Estimates, from a fitted model

For each compound: ML-estimated Debye characteristic temperature [kelvins]; ML-estimated average atomic volume [Å^3]; ML-estimated heat of formation [eV atom⁻¹]; ML-estimated melting point [K]; ML-estimated bulk modulus [GPa]
Sr2SeO | 268 24 -2.67 2044 59
Co2As3Pb3BrO12 | 282 14.8 -1.41 1227 61
Sr8Ga4.44Si4Sn37.56 | 193 27 -0.30 744 46.7
CuB2F8 | 287 12.1 -2.67 515 15.1
Cr0.7Mn0.3B2 | 888 7.8 -0.38 2212 228
ZnNiAs | 288 14.6 -0.32 1121 113
La20SbMo4 | 157 33 -0.14 1135 36.3
TiNb2Rh (space group Im-3m) | 349 16.3 -0.41 1960 191
Pd4Re2Se8 | 164 22 -0.32 1006 30.1
ZrTiVRhS | 347 15.7 -1.01 1763 159
TbAgSn | 268 24 -0.61 1619 72
CdHg3S4 | 171 25 -0.36 1165 57
NiBi3Rh | 156 22 -0.13 893 64
V5Rh2 | 454 13.6 -0.30 1855 223
Tm0.01Yb0.99I2 | 121 41 -1.75 1078 17.4
Ca3CdIr2O9 | 394 12.1 -1.98 1587 158